Estimated by a model fitted to DFT

Task: estimate the ML-estimated HSE06 result for the Ca_Hf-Mn_i pair in monoclinic HfO2 [P21/c].
Answer: complex binding energy for total charge 0 1.51 eV